# Neural-network predictions for materials that may not exist

With ML-r2SCAN+SOC, we obtain for KCdScO3 (Cmcm) a valence-band spin-splitting coefficient α of 0.000 eV Å. With ML-r2SCAN+SOC, we obtain for K(ClO2)F2 (#187) a valence-band spin-splitting coefficient α of 0.006 eV Å. With ML-r2SCAN+SOC, we obtain for RbLiTiO3 (#194) a valence-band spin-splitting coefficient α of 0.000 eV Å. With ML-r2SCAN+SOC, we obtain for C6H12N2S2 (P21/c) a valence-band spin-splitting coefficient α of 0.000 eV Å. Calculations on NaCrO3F (#14) with ML-r2SCAN+SOC yield a valence-band spin-splitting coefficient α of 0.000 eV Å. With ML-r2SCAN+SOC, we obtain for TaCoSi (F-43m) a valence-band spin-splitting coefficient α of 0.151 eV Å. With ML-r2SCAN+SOC, we obtain for CsRb(SH)2 (#87) a valence-band spin-splitting coefficient α of 0.000 eV Å. Calculations on C12H8CoN10 (C2/m) with ML-r2SCAN+SOC yield a valence-band spin-splitting coefficient α of 0.000 eV Å. With ML-r2SCAN+SOC, we obtain for Sm2Se2S (#109) a valence-band spin-splitting coefficient α of 0.118 eV Å. With ML-r2SCAN+SOC, we obtain for Sr7CaRh2O12 (#155) a valence-band spin-splitting coefficient α of 0.051 eV Å. With ML-r2SCAN+SOC, we obtain for NbSeF2 (P4/nmm) a valence-band spin-splitting coefficient α of 0.000 eV Å. With ML-r2SCAN+SOC, we obtain for Ba2CaV2O8 (#166) a valence-band spin-splitting coefficient α of 0.000 eV Å.